Neural-network predictions for possibly hypothetical materials (not simulated directly)

ML-r2SCAN and HSE06 predicts that Cu2As2O7 (space group C2/c) has an electronic contribution to the dielectric constant of 3.37.

ML-HSE06 hybrid DFT gives rhombohedral Ba<sub>8</sub>La<sub>6</sub>NbAlO<sub>22</sub> (space group R-3, #148) an electronic contribution to the dielectric constant of 4.06.

ML-r2SCAN meta-GGA gives monoclinic PbTiO<sub>4</sub> (space group P2/c, #13) a r2SCAN electronic dielectric constant of 6.44.

ML-PBE0 gives tetragonal K<sub>2</sub>SrP<sub>4</sub>O<sub>12</sub> (space group I-4, #82) an electronic contribution to the dielectric constant of 2.25.